Surrogate-model predictions

Re(0001) deposited on Ca-ended CaSnO3(010) by surrogate r2SCAN+rVV10 (remark: this method failed a lab check: a work of adhesion's change between two substrates) -> work of separation 1.3 J/m²
Ibam Ba2ZnAs2(010) on P42/mnm ZnF2(110) by surrogate r2SCAN+rVV10 -> work of separation 0.9 J/m²
Ti5Si3(10-11) (P6_3/mcm) deposited on Ni2Si(101) (Pnma) by surrogate r2SCAN+rVV10 -> work of separation 4.38 J/m²
Pa-3 PdAs2(111) on P6/mmm NdGa2(0001) by surrogate r2SCAN+rVV10 -> work of separation 3.3 J/m²
Pnma CaTiO3(010) on Fdd2 TiP2S6(100) by surrogate r2SCAN+rVV10 -> work of separation 0.4 J/m²
NiSi2(111) (Fm-3m) deposited on CdAs2O6(10-11) (P-31m) by surrogate r2SCAN+rVV10 (remark: this method failed a lab check: work of separation) -> work of separation 2.02 J/m²
Co(10-11) (P6_3/mmc) deposited on TaRu(101) (P4/mmm) by surrogate r2SCAN+rVV10 -> work of separation 4.92 J/m²
SrPd2(100) (Fd-3m) deposited on KMgF3(110) (Pm-3m) by surrogate r2SCAN+rVV10 (remark: this method failed a lab check: work of separation) -> work of separation 0.72 J/m²
I4/mmm In(001) on R-3 La4Ti3O12(01-12) by surrogate r2SCAN+rVV10 (remark: this method failed a lab check: work of separation) -> work of separation 0.74 J/m²
TaSi2(0001) (P6_422) deposited on ScPd3(111) (Pm-3m) by surrogate r2SCAN+rVV10 -> work of separation 3.96 J/m²
HfB2(10-11) (P6/mmm) deposited on Hf2Si(001) (I4/mcm) by surrogate r2SCAN+rVV10 -> work of separation 4.69 J/m²
P-3m1 La2O2S(01-11) on P3121 Se(10-10) by surrogate r2SCAN+rVV10 -> work of separation 0.41 J/m²
NiAl(111) (Pm-3m) deposited on Ti2Se(100) (Pnnm) by surrogate r2SCAN+rVV10 -> work of separation 3.35 J/m²
R-3m RbLaSe2(11-20) on Fm-3m LiCl(100) by surrogate r2SCAN+rVV10 -> work of separation 0.38 J/m²
Pm-3m SrTiO3(110) on Cc Ga2Se3(010) by surrogate r2SCAN+rVV10 -> work of separation 1.02 J/m²
Co(0001) (P6_3/mmc) deposited on BaMg2Sb2(0001) (P-3m1) by surrogate r2SCAN+rVV10 (remark: this method failed a lab check: work of separation) -> work of separation 1.68 J/m²
ScAl3(110) (Pm-3m) deposited on BP(110) (F-43m) by surrogate r2SCAN+rVV10 (remark: this method failed a lab check: work of separation) -> work of separation 2.28 J/m²
P6/mmm LaGa2(0001) on I-42d CuAlS2(110) by surrogate r2SCAN+rVV10 (remark: this method failed a lab check: work of separation) -> work of separation 1.64 J/m²
ZnTe(111)B (F-43m) deposited on Sb2Te2Se(0001) (R-3m) by surrogate r2SCAN+rVV10 -> work of separation 0.27 J/m²
P63/mmc Hf(0001) on Cmcm Pd3Te2(110) by surrogate r2SCAN+rVV10 -> work of separation 3.77 J/m²
CaTiO3(100) (Pnma) deposited on AgTcO4(001) (I4_1/a) by surrogate r2SCAN+rVV10 -> work of separation 0.9 J/m²
HfZrO4(101) (P-1) [baddeleyite (-101)] deposited on Bi2Al4O9(100) (Pbam) by surrogate r2SCAN+rVV10 -> work of separation 0.38 J/m²
BaHCl(001) (P4/nmm) deposited on LiCl(100) (Fm-3m) by surrogate r2SCAN+rVV10 -> work of separation 0.28 J/m²
Ag(111) (Fm-3m) deposited on FePd(101) (P4/mmm) by surrogate r2SCAN+rVV10 -> work of separation 2.63 J/m²